# Estimates from a network trained on simulations for possibly hypothetical materials

Q: What does ML-r²SCAN+rVV10 give for the Ca2LaNi5 (10-12) surface [No. 164]?
A: The work function φ is 3.02 eV.

Q: What does ML-r2SCAN give for the Zr4Rh3RuGe4 (100) surface [No. 63]?
A: The work function φ is 4.16 eV.

Q: What does ML-LDA give for the Na2IrN (01-13) surface [No. 164]?
A: The work function φ is 2.99 eV.

Task: estimate the ML-r2SCAN result for the NiRh5Ga4 (112) surface [No. 123].
Answer: work function φ 4.77 eV

Q: What does ML-r2SCAN give for the (102) surface of KMnTe2 [I-42d]?
A: The work function φ is 4.50 eV.

Task: estimate the ML-r2SCAN result for the Ca2AuAl (10-1) surface [No. 11].
Answer: work function φ 2.61 eV

Task: estimate the ML-r2SCAN result for the TaW2N3 (10-12) surface [No. 152].
Answer: work function φ 4.35 eV

Q: What does ML-PBEsol give for the (321) surface of Mg2NiRuGe2 [Ibam]?
A: The work function φ is 4.10 eV.

Task: estimate the ML-r2SCAN result for the (312) surface of K7ZnInAg17 [Pmma].
Answer: work function φ 2.84 eV

Q: What does ML-r2SCAN give for the Ir2Ag (01-12) surface [No. 164]?
A: The work function φ is 4.89 eV.

Task: estimate the ML-r²SCAN+rVV10 result for the titanium aluminum carbide 312 MAX phase (0001) surface.
Answer: work function φ 4.62 eV

Task: estimate the ML-r2SCAN result for the V2Ta3Hg2C4 (0001) surface [No. 164].
Answer: work function φ 4.52 eV

Q: What does ML-PBEsol give for the MgGdPd2 (331) surface [No. 225]?
A: The work function φ is 3.47 eV.

Task: estimate the ML-PBEsol result for the Mn2Au5Ge (151) surface [No. 65].
Answer: work function φ 4.80 eV

Q: What does ML-r2SCAN give for the Y3Pt2Au (001) surface [No. 123]?
A: The work function φ is 4.19 eV.

Task: estimate the ML-r2SCAN result for the Y6Al2Be (331) surface [No. 225].
Answer: work function φ 3.25 eV